crystal; symmetry; system; functional; result
Hg3LiCs4F12; #229; -; ML-r²SCAN; rms Fermi velocity 1.99 ×10⁵ m/s
In0.4375Al0.5625As–In0.25Al0.75As0.375Sb0.625 heterointerface on a (001) AlP0.25Sb0.75 substrate; -; -; ML-HSE06+SOC; predicted second layer's gap 1.42 eV
GaLaMg3O6; #160; at 300 K; ML-r²SCAN; median speed (heat carriers) 3.19 km/s
ZrRh2Mg4O9; #150; -; ML-HSE06; predicted band gap with spin-orbit coupling 3.77 eV
Co2TiIn; P63/mmc; -; ML-r²SCAN; absorption of a small sphere in water (700 to 1350 nm) 3.88 μm²/μm³
LiBrO4; #82; -; ML-r2SCAN shifted to the HSE06 gap+SOC; direct absorption at 589 nm 0.0 per μm
Cr2MoIr3O; P4/mmm; -; ML-r²SCAN; magnetisation 0.005 T
In2O3 (100) (Ia-3)/Pr2O3 (100) (Ia-3); -; -; ML-r2SCAN+rVV10; interface dipole 1.27 eV